Output of a DFT surrogate for real and hypothetical materials (not calculations)

In31BiSb16P16 [C2] was studied in ML-HSEsol, where its predicted band gap equals 0.56 eV.
TlKB2Br8 [R-3] was studied in ML-HSE06, where its predicted band gap equals 5.42 eV.
KErTe2 [R-3m] was studied in ML-HSE06 (remark: 4f levels left out), where its predicted band gap equals 1.96 eV.
Within ML-HSE06, Ba2ScInSe5 [Cmc21] is found to have a predicted band gap of 2.15 eV.